Approximate values from a learned model for materials that may not exist (not first-principles results).

When orthorhombic YIrGa$_{2}$ (space group Cmcm, #63) is calculated with ML-r2SCAN, the shear modulus is 37 GPa.
When monoclinic PbAl$_{2}$O$_{4}$ (lead aluminate) (space group Cm, #8) is calculated with ML-r2SCAN, the shear modulus is 42 GPa.
When V4CrNi (space group P4/mmm) is calculated with ML-r2SCAN, the shear modulus is 70 GPa.
We ran ML-r2SCAN on K7Fe6CoAg28Ge15 (space group I-4m2) and found that its shear modulus is 25 GPa.
We ran ML-PBEsol on trigonal Ti$_{19}$GeS$_{36}$ (space group P$\bar{3}$m1, #164) and found that its shear modulus is 32 GPa.
When monoclinic ScAsRhSi$_{2}$ (space group P2$_{1}$/c, #14) is calculated with ML-r2SCAN, the shear modulus is 61 GPa.
When Ca9Mg13Zn6InNi (space group Cm) is calculated with ML-r2SCAN, the shear modulus is 19 GPa.
When rhombohedral PrFeCu$_{6}$Si$_{2}$ (space group R$\bar{3}$m, #166) is calculated with ML-r2SCAN, the shear modulus is 53 GPa.